Estimated by a model fitted to DFT

{"formula": "Fd-3m LiZn (110) on an Im-3m Cr (100) substrate", "xc": "surrogate r2SCAN+rVV10", "work of separation [J/m²]": 2}
{"formula": "I4/mmm Na4OI2(001) on I-42d AgAlTe2(101)", "xc": "surrogate r2SCAN+rVV10", "work of separation [J/m²]": 0.2}
{"formula": "P4/mmm PdHg(111) on P63/mmc VP(10-10)", "xc": "surrogate r2SCAN+rVV10", "work of separation [J/m²]": 2.1}
{"formula": "Pm-3m ScAl3(111) on Pm-3m NbO(100)", "xc": "surrogate r2SCAN+rVV10", "work of separation [J/m²]": 3.1}
{"formula": "F-43m GaAs (111)B on an I4/mmm CaO2 (001) substrate", "xc": "surrogate r2SCAN+rVV10", "work of separation [J/m²]": 1.1}
{"formula": "I-42d AgGaSe2 (101) on an I4/mmm Ba2PbO4 (001) substrate", "xc": "surrogate r2SCAN+rVV10", "work of separation [J/m²]": 0.8}
{"formula": "P-3m1 Sc2C (0001) on a Pm-3n V3Ge (111) substrate", "xc": "surrogate r2SCAN+rVV10", "work of separation [J/m²]": 3}
{"formula": "Pm-3m YAg(100) on I4/mmm TiH2(101)", "xc": "surrogate r2SCAN+rVV10", "work of separation [J/m²]": 2.1}
{"formula": "Pm-3m LuMg (111) on a Pm-3m PrCd (111) substrate", "xc": "surrogate r2SCAN+rVV10", "work of separation [J/m²]": 2.4}
{"formula": "Fm-3m PtIn2 (110) on a Fm-3m NiSi2 (110) substrate", "xc": "surrogate r2SCAN+rVV10", "work of separation [J/m²]": 2}
{"formula": "Fdd2 Y3Ge5 (010) on an I4/mmm TiAl3 (001) substrate", "xc": "surrogate r2SCAN+rVV10", "work of separation [J/m²]": 2.5}
{"formula": "Pm-3m FeRh(110) on I-42d CuAlS2(110)", "xc": "surrogate r2SCAN+rVV10", "remark": "this method failed a lab check: work of separation", "work of separation [J/m²]": 1.8}
{"formula": "Cmcm ZrSi (010) on an I4/mmm Ba4Sb2O (001) substrate", "xc": "surrogate r2SCAN+rVV10", "remark": "this method failed a lab check: work of separation", "work of separation [J/m²]": 1}
{"formula": "R-3m CuAlO2(01-12) on Pm-3m KMgH3(110)", "xc": "surrogate r2SCAN+rVV10", "work of separation [J/m²]": 0.8}
{"formula": "Pnma YAlO3(100) on F-43m BN(110)", "xc": "surrogate r2SCAN+rVV10", "work of separation [J/m²]": 2}
{"formula": "P6_3mc MoN (10-11) on a P6/mmm VB2 (10-11) substrate", "xc": "surrogate r2SCAN+rVV10", "work of separation [J/m²]": 2.9}